# Predictions of a model fitted to DFT

With ML-r2SCAN with HSE06 band edges, we obtain for C on O's site in BaGeSi3O9 (P-6c2) (in the growth that favours it most) (remark: further charges may be stable) an E_form at the VBM (q = +1) of 2.70 eV.

With ML-r2SCAN meta-GGA, we obtain for Ca6La2MgGa18Ir2Au4 (P4mm) a reflectance at a wavelength of 550 nm of 58.6 %.

With ML-r2SCAN meta-GGA, we obtain for La2Ti4PdRh3 (P422) a universal anisotropy index A^U of 0.55.

Calculations on triclinic La4Gd2Cr3Te3O21 (P-1) with ML-r2SCAN+U yield a splitting between the lowest CB and the next like-spin CB of 0.13 eV.

With ML-r2SCAN meta-GGA, we obtain for orthorhombic Mn19FeSi40 (C222) a V/N of 11.8 Å3/atom.

With ML-r2SCAN+rVV10, we obtain for Cd3BaAs2 (Ibam) an estimated band-gap energy (incl. SOC) of 0.03 eV.

Calculations on cubic Hg3BeTe4 (P-43m) with ML-r2SCAN shifted to the HSE06 gap yield an α_dir(589 nm) of 10.9 per μm.

Calculations on rhombohedral BaPdAgMg (R3m) with ML-r2SCAN meta-GGA yield a hyperbolic window width of 0.000 eV.

Calculations on Ca2Mn2O2SeS (Cm) with ML-r2SCAN shifted to the HSE06 gap yield an α_dir(589 nm) of 0.0 per μm.

Calculations on cubic Sc2PdZn (Fm-3m) with ML-r2SCAN meta-GGA yield a stiffness coefficient c12 of 83 GPa.

Calculations on monoclinic Al7O3(PO4)5 (C2) with ML-r2SCAN meta-GGA yield an estimated lowest direct bandgap including spin-orbit interaction of 5.83 eV.

Calculations on monoclinic La2PtGe2 (C2/m) with ML-r2SCAN meta-GGA yield a DOS(E_F) (with SOC) of 0.432 per eV per atom.

Calculations on Al(111) on top of LiF(001) (rock salt structure) with ML-r2SCAN+rVV10 (remark: this method failed a lab check) yield a contact angle of 142 degrees.

With ML-r2SCAN meta-GGA, we obtain for Y2PdN2 (P31m) a stiffness coefficient c13 of 86 GPa.

With ML-r2SCAN meta-GGA, we obtain for tetragonal TlCaN (P4/nmm) an ε_2^inter(5 eV) of 5.70.

Calculations on rhombohedral Mg4RhPt2 (R-3m) with ML-r2SCAN meta-GGA yield a reflectance at a wavelength of 450 nm of 59.4 %.

With ML-r2SCAN meta-GGA, we obtain for orthorhombic Hf2Nb9Tc (Pmma) an rms band velocity at the Fermi level of 3.72 ×10⁵ m/s.

Calculations on Ra2HfTe4 (I4/mmm) with ML-r2SCAN+rVV10 yield an in-plane (ab) electron effective mass of 0.161 m_0.

Calculations on tetragonal Mn8Rh3Pt (P4/mmm) with ML-r2SCAN meta-GGA yield a transverse sound velocity of 2.91 km s⁻¹.

Calculations on trigonal Ca3LaPu2As24H33 (P3) with ML-r2SCAN meta-GGA yield an ab-plane hole mass of 13.5 m_0.

Calculations on monoclinic Ca2Ga2VN5 (P21) with ML-HSE06 hybrid DFT yield a maximum local moment m_max of 0.70 μ_B.

Calculations on tetragonal HfGeS (P4/nmm) with ML-r2SCAN meta-GGA yield a first moment of the normalized phonon density of states of 196 cm-1.

Calculations on K3ZnCl5 (I4/mcm) with ML-r2SCAN shifted to the HSE06 gap+SOC yield a lowest photon energy with direct absorption coefficient α_dir ≥ 1 μm⁻¹ of 5.72 eV.

Calculations on orthorhombic Sr3PbSe4 (C2221) with ML-r2SCAN+rVV10 and r2SCAN yield a hole-polaron binding energy E_b of 51 meV.